Learned estimates of DFT results for possibly hypothetical materials.

[ML-HSE06 hybrid DFT] trigonal CdNi2O4 in P3, no. 143: estimated bandgap = 1.34 eV
[ML-HSE06 hybrid DFT] ZrTeO4 in C2/c: estimated bandgap = 3.68 eV
[ML-HSE06 hybrid DFT] rhombohedral Ca2AuN in R3m, no. 160: estimated bandgap = 0.99 eV
[ML-DD-RSH-CAM with spin-orbit coupling] orthorhombic MgPNS2 in P212121, no. 19: estimated bandgap = 5.36 eV
[ML-HSE06 hybrid DFT] monoclinic Ca3Mo2O8 in C2/c, no. 15: estimated bandgap = 1.84 eV
[ML-DD-r2SCANH with spin-orbit coupling] monoclinic Fr2Al4As4Se5S2 in Cc, no. 9: estimated bandgap = 2.88 eV
[ML-HSE06 hybrid DFT] monoclinic Mg3Se2S in Cc, no. 9: estimated bandgap = 3.86 eV
[ML-HSE06 hybrid DFT] LiFe2InGa2O8 in P2/m: estimated bandgap = 3.35 eV
[ML-HSE06 hybrid DFT] Cs2Y4Mo7O30 in P31m: estimated bandgap = 4.19 eV
[ML-DD-RSH-CAM with spin-orbit coupling] monoclinic Ba2Sc2Zn6AgAuO12 in C2/c, no. 15: estimated bandgap = 4.08 eV
[ML-DD-r2SCANH with spin-orbit coupling] BaWO4 in P21: estimated bandgap = 5.81 eV
[ML-HSE06 hybrid DFT] La2CdAgSbAt3 in R-3m: estimated bandgap = 0.13 eV
[ML-DD-RSH-CAM with spin-orbit coupling] monoclinic K2PbOTe in P21/c, no. 14: estimated bandgap = 2.85 eV
[ML-PBE0] triclinic Be8GaAl8Si7N24 in P1, no. 1: estimated bandgap = 1.37 eV
[ML-HSE06 hybrid DFT] MnSb3Te5Se2 in P3: estimated bandgap = 0.00 eV
[ML-HSE06 hybrid DFT] orthorhombic NaGeNbO5 in Cmmm, no. 65: estimated bandgap = 4.25 eV